Estimates, from a fitted model

# ML-estimated phonon thermal conductivity [W/m·K]; ML-estimated Debye temperature [K]
LiSe0.8S0.2: 1.17 270
Se$_{0.9}$S$_{0.1}$: 1.32 153
ReSO: 37.1 421
ScRuNi$_6$: 10.4 416
YbTl$_9$Co$_2$: 0.98 120
ZnZr(NiSb)$_2$ (#216): 3.06 314
CuIn$_{0.91}$Al$_{0.09}$Te$_2$: 3.87 197
Sc4SbTe4: 3.20 245
ZrCo0.8Ir0.2Si: 8.1 420
Pt2SbTi: 2.00 183
Hf0.9212Ti0.0188Fe4P12.07: 8.1 650
Eu5Sn6Ga2: 1.12 202
DyMg$_2$Sb$_2$ (#164): 4.06 262
SrBe$_2$Sb$_{0.4}$As$_{1.6}$: 9.0 370
Nb$_{0.8}$Rh$_{0.15}$Co$_{0.85}$Sb: 3.40 358
Ca$_3$GaSb$_3$: 1.29 246
IrSi$_2$ (#64): 18.2 342
PdAs (#198): 2.33 237
Nb$_3$CoSe$_6$: 4.09 272
SnInSe$_3$: 1.19 173
CrBi$_2$Te: 1.39 145
GaNi$_2$Sb$_2$: 3.18 278
O3AsTe3: 1.46 199
ZrMnAs2: 5.9 321
CeNiSb: 3.25 247
Be$_3$P$_2$: 21.5 751
AgEuGe: 1.89 217
InAgTeS: 0.65 173
Sm0.546Ce0.364Fe4Sb11.97 (Im-3): 1.19 298
TaSiCo: 19.7 477
Eu$_{0.995}$Sc$_{0.005}$Se: 4.00 229
Nb$_{0.86}$CoSb$_{0.02}$O$_{0.98}$: 9.9 443